Task: estimate the ML-DFT-HSE06 result for an iron dopant on a niobium site in GaNbO4 (gallium niobium oxide) in No. 12 (remark: further charges may be stable).
Answer: transition level above valence band (0/-1) 1.61 eV

Q: What does ML-r²SCAN+rVV10 with HSE06 band edges give for Sb on Te's site in MoTe2 in P-6m2 (remark: further charges may be stable)?
A: The transition level above valence band (0/-1) is 0.18 eV.

Q: What does ML-DFT-HSE06 give for N on Hf's site in LiHf2N3 in Cmc21 (remark: further charges may be stable)?
A: The transition level above valence band (0/-1) is 1.73 eV.

Task: estimate the ML-PBE0 result for a beryllium dopant on a gallium site in Ga2O3 (gallium oxide) in No. 12 (remark: further charges may be stable).
Answer: transition level above valence band (0/-1) 1.63 eV

Q: What does ML-r²SCAN with HSE06 band edges give for a nitrogen dopant on an oxygen site in carlfriesite (CaTe3O8) (remark: further charges may be stable)?
A: The transition level above valence band (0/-1) is 1.34 eV.

Task: estimate the ML-DFT-HSE06 result for a chromium dopant on an yttrium site in YScO3 (yttrium scandium oxide) in No. 62 (remark: further charges may be stable).
Answer: transition level above valence band (0/-1) 3.73 eV

Task: estimate the ML-DFT-HSE06 result for a scandium dopant on a zinc site in Ca2CuZn2P3 (calcium copper zinc phosphide) in No. 194 (remark: further charges may be stable).
Answer: transition level above valence band (0/-1) 0.75 eV

Q: What does ML-DFT-HSE06 give for hydrogen at an interstitial site in Pb2ZrTiO6 (lead zirconium titanium oxide) in No. 160 (remark: further charges may be stable)?
A: The transition level above valence band (0/-1) is 3.53 eV.

Task: estimate the ML-DFT-r2SCAN result for N on O's site in HfO2 in P21/c (remark: further charges may be stable).
Answer: transition level above valence band (0/-1) 2.03 eV

Task: estimate the ML-DFT-HSE06 result for an aluminum vacancy in AgCuAl2S4 (silver copper aluminum sulfide) in No. 121 (remark: further charges may be stable).
Answer: transition level above valence band (0/-1) 0.52 eV

Task: estimate the ML-DD-RSH-CAM result for a fluorine vacancy in NaTaF6 (sodium tantalum fluoride) in No. 148 (remark: further charges may be stable).
Answer: transition level above valence band (0/-1) 9.34 eV

Task: estimate the ML-r²SCAN with HSE06 band edges result for an arsenic dopant on a sulfur site in Ag3PS4 in No. 31 (remark: further charges may be stable).
Answer: transition level above valence band (0/-1) 1.04 eV